Approximate values from a learned model for real and hypothetical materials

ordered CaTe0.2S0.8 (R-3m, No. 166) by ML-r2SCAN+rVV10 and r2SCAN => mean longitudinal polar phonon 39 meV
BaRuI2O9 (Cmcm) by ML-DFT (r2SCAN) => mean longitudinal polar phonon 40 meV
AlInSnMo2O10 (P-1) by ML-DFT (r2SCAN) => mean longitudinal polar phonon 54 meV
Ca2Zn2As2O (P6_3/mmc, No. 194) by ML-DFT (r2SCAN) => mean longitudinal polar phonon 36 meV
CaMg2Ga2N4 (Cm) by ML-DFT (r2SCAN) => mean longitudinal polar phonon 63 meV
TlScS2 (P1, No. 1) by ML-r2SCAN+rVV10 and r2SCAN => mean longitudinal polar phonon 27 meV
NaLiN2H4S2O6 (P-1, No. 2) by ML-DFT (r2SCAN) => mean longitudinal polar phonon 49 meV
La2Si2TeS (P3) by ML-r2SCAN+rVV10 and r2SCAN => mean longitudinal polar phonon 28 meV